Values estimated by a neural network for possibly hypothetical materials.

[ML-r²SCAN] glassy Zr91H9 (at.%, mass density 2.258 g cm⁻³) (remark: a learned potential made the glass): static k value = 16.7